Machine-learning estimates for real and hypothetical materials.

When the InxAl1−xAs (x = 0.5625)/GaAs1−xSbx (x = 0.5625) interface, coherently strained to (001)-oriented InP is calculated with ML-HSE06+SOC (remark: this method failed a lab check), the electron barrier from the first layer into the second is 0.09 eV.
When amorphous Al39Si37Mo24 oxide is calculated with ML-r2SCAN+rVV10 (remark: a learned potential made the glass), the density is 3.22 g/cm³.
We ran ML-r2SCAN on Hf6CrCo4Sn5Ru5 [#164] and found that its plasma frequency is 1.86 eV.
When Bi2O2(CN2) [P-3m1] is calculated with ML-r2SCAN, the electronic permittivity is 5.91.
When TiNbVIr [#216] is calculated with ML-PBEsol, the shear modulus is 83 GPa.
We ran ML-r2SCAN on amorphous Ni64Hf25Al11 (remark: a learned potential made the glass) and found that its formation energy is -0.40 eV/atom.
When ErMo3 [R-3m] is calculated with ML-r2SCAN (remark: 4f levels left out), the estimated band gap is 0.00 eV.
We ran ML-r2SCAN on TaPt2 on GaSb(001) and found that its interface energy is 0.76 J/m².
When MgCo2Pd9Au2 [#1] is calculated with ML-r2SCAN, the formation energy is -0.15 eV/atom.
When YTaO4(010) with an Au(111) overlayer is calculated with ML-r2SCAN+rVV10 with HSE06 band edges, the electron barrier is 1.93 eV.
We ran ML-r2SCAN on Dy6MoO12 [#148] (remark: 4f levels left out) and found that its estimated band gap is 2.48 eV.
When amorphous Al37Si35Ti20Y8 oxide is calculated with ML-HSE06 (remark: a learned potential made the glass), the estimated gap with tail states is 4.55 eV.
When a neutral vacancy on the aluminum sublattice in Co2AlP [#123] (Al-rich) is calculated with ML-r2SCAN, the formation energy is 1.19 eV.
We ran ML-r2SCAN on the (Ag_Al + Al_Ag) defect complex in silver aluminium sulfide [#122] (charge: 0) and found that its energy to exchange two nearby atoms is 2.10 eV.
When an isolated Au solute atom in hafnium [#194] is calculated with ML-r2SCAN, the heat of solution from its element is -0.46 eV.
When Sr3Nb32VO56 [#6] is calculated with ML-r2SCAN, the estimated band gap is 0.03 eV.
We ran ML-r2SCAN on Ca5La5Cu6 [P-6] and found that its phonon-limited resistivity at 300 K is 153 μΩ cm.
When Ba2Zn2B6O13 [P-1] is calculated with ML-r2SCAN, the static dielectric constant is 7.3.
We ran ML-r2SCAN on NaSrIr3Ge3 [P4/nmm] and found that its estimated band gap is 0.00 eV.
When the (Ni_S + S_Ni) defect complex in CuNiS2 [#160] (charge: 0) is calculated with ML-r2SCAN+rVV10, the energy to exchange two nearby atoms is 2.72 eV.
We ran ML-r2SCAN on the (122) facet of K3SiP2Ru3 [#38] and found that its surface energy is 0.43 J/m2.
We ran ML-r2SCAN+rVV10 on a two-layer TaO2Br slab (remark: this method failed a lab check) and found that its work of separation is 0.263 J/m².
We ran ML-PBEsol on SrAu2Ge3 [#191] and found that its shear modulus is 21.4 GPa.
When the (100) facet of HfZr [#14] is calculated with ML-PBEsol, the surface energy is 1.86 J/m2.